Rough figures, taken from calculations and perturbed at random

When Mo interstitial in charge state +1 in SiC (F-43m) (3C, unpaired electrons: 1) is calculated with approximate r2SCAN, the energy barrier for diffusion (excluding formation) (in all three dimensions) is 1.23 eV.

We ran approximate HSE06 on a single C atom replacing O immediately neighbouring F at an interstitial site in monoclinic ZrO2 (remark: C_O–F_i(+3) can rearrange into a lower defect; C_O–F_i(+2) can rearrange into a lower defect; C_O–F_i can rearrange into a lower defect) and found that its ε(+3/+2) − E_V is 2.88 eV.